# Values estimated by a neural network for real and hypothetical materials (not simulated directly)

compound & symmetry & functional & result \\
\hline
CuBiH6 & R-3m & ML-r²SCAN & hole density-of-states effective mass 1.27 m₀ \\
K$_{2}$PdCl$_{6}$ (111)/AlF$_{3}$ (01$\bar{1}$2) junction & - & ML-r²SCAN+rVV10 & dipole potential step across the interface -0.98 eV \\